ML estimates

When copper metagermanate in P21/c is calculated with ML-r2SCAN and HSE06, the ε(0) is 10.5.
We ran ML-r2SCAN+U on a MgSe2O4(100) slab in Fd-3m (from the bulk band edges) and found that its ionization potential (IP) is 6.39 eV.
We ran ML-DFT-r2SCAN on a SmAu2Si2(103) slab in I4/mmm and found that its surface energy per unit area is 0.96 J/m2.
When the (150) surface of BaBeSb2 in Imm2 is calculated with ML-DFT-r2SCAN, the surface energy per unit area is 0.46 J/m2.
When Dy2Ir2Al in C2/c is calculated with ML-DFT-r2SCAN, the shear modulus μ is 41.5 GPa.
We ran ML-DFT-r2SCAN on the Pt(Br) alloy at 600 K and found that its free energy of solute segregation to grain boundaries is -0.99 eV.
We ran ML-DFT-r2SCAN on Ba2Ca3MgAl4N8 in Cc and found that its K0 is 111 GPa.
When Ni(111) on TiC(110) (rock salt structure) is calculated with ML-r2SCAN+rVV10 (remark: this method failed a lab check), the work of separation W_sep is 4.81 J/m2.
We ran ML-r2SCAN+rVV10 on Fm-3m HfO2(110) on Cmcm InI(010) (remark: this method failed a lab check) and found that its work of separation W_sep is 0.65 J/m2.
We ran ML-DFT-r2SCAN on CsPa3O2N4 in C2/c (remark: without LO-TO splitting) and found that its highest-frequency Γ mode without LO–TO splitting is 748 cm-1.
When NaCuIn2Te4 in I-4 is calculated with ML-HSE06 with spin-orbit coupling where it matters, averaged at 300 K, over all directions, the HSE06 mean hole effective mass mh* is 0.62 mₑ.
When CdHf on amorphous HfO2 with 4.5 O/nm² between them is calculated with ML-DFT-r2SCAN (remark: a learned potential made the glass; this method failed a lab check), the effective work function is 3.66 eV.
When monolayer ZrNCl on Cd(10-10) is calculated with ML-r2SCAN+rVV10, the Wad (unrelaxed) is 0.29 J/m2.
When amorphous S81K19 oxide is calculated with ML-r2SCAN+rVV10 (remark: a learned potential made the glass), the Young's modulus E is 32.0 GPa.
We ran ML-r2SCAN+rVV10 on amorphous N39Y29Zr19Si13 oxide (remark: a learned potential made the glass) and found that its dens. is 4.41 g/cm^3.
We ran ML-PBEsol + SOC on SrMg3Ir2 in P6/mmm and found that its bulk resistivity at room temperature is 29.0 uOhm cm.
When Na2Ca3Cd3B2S10 in P-3m1 is calculated with ML-TASK, the predicted bandgap is 2.99 eV.
We ran ML-DFT-r2SCAN on a TlZr3N5(112) slab in Cmcm and found that its ionization potential (IP) is 4.45 eV.
We ran ML-r2SCAN+rVV10 with HSE06 band edges on CuPd(110) on BeAl2O4(100) (olivine structure) and found that its n-SBH is 5.52 eV.
When migration of the sodium vacancy in NaNdS2 in R-3m (ion charge: 2, path: the easiest) is calculated with ML-HSE06 on a learned potential's paths, the activation energy for migration is 1.00 eV.
We ran ML-r2SCAN+rVV10 on amorphous Ga2O3-HfO2-SrO (molar ratio 30.7:43.1:26.1) (remark: a learned potential made the glass) and found that its Young's modulus E is 99 GPa.
We ran ML-r2SCAN+rVV10 on Tb6Re4Ir2O21 in P42/n (temperature: 300) and found that its direction-averaged phonon thermal conductivity of the isotopically pure crystal at 300 K from the Boltzmann transport equation with r2SCAN is 3.18 W/mK.
When LaPd3 (111) on top of SrO (100) is calculated with ML-r2SCAN+rVV10 (remark: this method failed a lab check), the work of separation W_sep is 1.01 J/m2.
When amorphous As75La25 oxide is calculated with an ML model of a learned potential, the dens. is 4.33 g/cm^3.